Rough figures, taken from calculations and perturbed at random

Q: What does approximate r²SCAN give for the germanium–vacancy pair moving on the zirconium sublattice in monoclinic O2 Zr1 (P2_1/c, No. 14) (monoclinic, -4 charge state)?
A: The energy barrier for migration along [0 0 1] is 3.08 eV.

Q: What does approximate HSE06 give for Mo(i) migration in tetragonal As2 Ga1 In1 (P-4m2, No. 115) (ordered zinc-blende, +2 charge state, unpaired electrons: 2) (remark: The search reached its limit of time before it had tried every likely hop, so a lower path is likelier than usual; If the spin changes on the way, to 4 unpaired electrons, the barrier in r2SCAN could be as low as 0.62 eV; If the spin changes on the way, to 4 unpaired electrons, the barrier in HSE06 could be as low as 0.62 eV)?
A: The energy barrier for migration within the (0 0 1) plane is 0.87 eV.

Task: estimate the approximate r²SCAN result for N migration by the interstitial mechanism in AlAs (F-43m) (zinc-blende, charge 0, unpaired electrons: 1).
Answer: Em (3D) 1.71 eV

Q: What does approximate r²SCAN give for Cl migration by the vacancy mechanism in BeO (P63mc) (wurtzite, on O's site, paired with a vacancy of O, charge +1) (remark: At the highest saddle the closed shell isn't the lowest electronic state)?
A: The energy barrier for migration within the (0 0 1) plane is 5.53 eV.

Task: estimate the approximate HSE06 result for Pt(i) migration in hexagonal C1 Si1 (P6_3mc, No. 186) (4H, neutral).
Answer: energy barrier for migration within the (0 0 1) plane 1.05 eV

Task: estimate the approximate HSE06 result for Be(i) migration in cubic Ge1 Si1 (F-43m, No. 216) (ordered zinc-blende, +2 charge state).
Answer: Em (3D) 0.03 eV

Q: What does approximate r²SCAN give for Ru(i) migration in rhombohedral Li1 O3 Ta1 (R3c, No. 161) (rhombohedral, +2 charge state)?
A: The Em (3D) is 2.83 eV.

Task: estimate the approximate r²SCAN result for N(i) migration in cubic Nb (Im-3m, No. 229) (bcc).
Answer: Em (3D) 1.76 eV

Q: What does approximate r²SCAN give for N migration by the vacancy mechanism in HfO2 (Pca21) (polar orthorhombic, on O's site, paired with a vacancy of O, charge +1)?
A: The energy barrier for migration along [0 0 1] is 0.97 eV.

Task: estimate the approximate r²SCAN result for Pd(i) migration in trigonal Ge1 O2 (P3_121, No. 152) (α-quartz, neutral).
Answer: energy barrier for migration along [0 0 1] 0.58 eV

Q: What does approximate r²SCAN give for Mo(i) migration in rhombohedral Al1 La1 O3 (R-3c, No. 167) (rhombohedral, +2 charge state, unpaired electrons: 4) (remark: If the spin changes on the way, to 2 unpaired electrons, the barrier in r2SCAN could be as low as 0.89 eV; If the spin changes on the way, to 2 unpaired electrons, the barrier in HSE06 could be as low as 0.89 eV; If the spin changes on the way, to 0 unpaired electrons, the barrier in r2SCAN in the smaller cell could be as low as 1.03 eV; In r2SCAN, in the smaller cell, this record's own spin lies at only 1.24 eV at the highest saddle of the path with 0 unpaired electrons)?
A: The Em (3D) is 2.17 eV.

Task: estimate the approximate r²SCAN result for F(i) migration in hexagonal N1 Ta1 (P-6m2, No. 187) (WC-type) (remark: In r2SCAN a form with the displaced host atom further from the guest, or the host further rearranged, lies up to 1.2 eV below the lowest compact form).
Answer: energy barrier for migration along [0 0 1] 3.63 eV